# A fitted model's guesses for known or invented materials

When a film of Cu3TaSe4(100) [P-43m] on MoO3(100) [Pnma] is calculated with ML-r²SCAN+rVV10 (remark: this method failed a lab check), the work of separation per unit area is 0.49 J/m2.
We ran ML-r²SCAN+rVV10 on a film of NbAs(001) [I4_1md] on CdCl2(0001) [R-3m] (remark: this method failed a lab check) and found that its work of separation per unit area is 1.32 J/m2.
We ran ML-r²SCAN+rVV10 on Fm-3m DyH2(111) on Ia-3 AgSbF6(110) (remark: this method failed a lab check) and found that its work of separation per unit area is 3.40 J/m2.
When a film of YB12(110) [Fm-3m] on HfZrO4(001) [P2_1] [ferroelectric hafnia (100)] is calculated with ML-r²SCAN+rVV10 (remark: this method failed a lab check), the work of separation per unit area is 2.28 J/m2.
We ran ML-r²SCAN+rVV10 on Pnnm InS(100) on R-3c Al2O3(11-23) (remark: this method failed a lab check) and found that its work of separation per unit area is 0.58 J/m2.
When a film of Mo(100) [Im-3m] on LiCoO2(10-14) [R-3m] is calculated with ML-r²SCAN+rVV10 (remark: this method failed a lab check), the work of separation per unit area is 3.37 J/m2.
When Fd-3m ZnAl2S4(110) on Fm-3m K2Te(111) is calculated with ML-r²SCAN+rVV10 (remark: this method failed a lab check), the work of separation per unit area is 0.26 J/m2.
We ran ML-r²SCAN+rVV10 on Pnma Ni2Si(001) on R-3m Ba3P2O8(01-15), fit 2 (remark: this method failed a lab check) and found that its work of separation per unit area is 1.05 J/m2.
When a film of MgI2(0001) [P-3m1] on BaMoO4(001) [I4_1/a], lattice match 3 is calculated with ML-r²SCAN+rVV10 (remark: this method failed a lab check), the work of separation per unit area is 0.26 J/m2.
We ran ML-r²SCAN+rVV10 on a film of CdS(100) [F-43m] on Cu(100) [Fm-3m], lattice match 3 (remark: this method failed a lab check) and found that its work of separation per unit area is 1.81 J/m2.
We ran ML-r²SCAN+rVV10 on a film of NaBr(100) [Fm-3m] on PbTe(100) [Fm-3m] (remark: this method failed a lab check) and found that its work of separation per unit area is 0.31 J/m2.
We ran ML-r²SCAN+rVV10 on a film of Pt(111) [Fm-3m] on AlP(110) [F-43m] (remark: this method failed a lab check) and found that its work of separation per unit area is 2.96 J/m2.
When P3121 AlPO4(0001) on Fm-3m Co2FeSi(100) is calculated with ML-r²SCAN+rVV10 (remark: this method failed a lab check), the work of separation per unit area is 2.35 J/m2.
When a film of VN(100) [Fm-3m] on FeP2(001) [Pnnm] is calculated with ML-r²SCAN+rVV10 (remark: this method failed a lab check), the work of separation per unit area is 2.10 J/m2.
When a film of CuGaS2(110) [I-42d] on La10Si8O3(10-10) [P6/mmm] is calculated with ML-r²SCAN+rVV10 (remark: this method failed a lab check), the work of separation per unit area is 1.58 J/m2.
When a film of ZrSiSe(001) [P4/nmm] on SrZn2P2(0001) [P-3m1] is calculated with ML-r²SCAN+rVV10 (remark: this method failed a lab check), the work of separation per unit area is 0.49 J/m2.